A fitted model's guesses (not calculations):

At the ML-HSE06 with spin–orbit coupling level, the junction between Si0.40625Ge0.59375 and Ge (substrate: Ge(110)) (remark: this method failed a lab check) shows a barrier height for holes going from Si0.40625Ge0.59375 to Ge of -0.26 eV.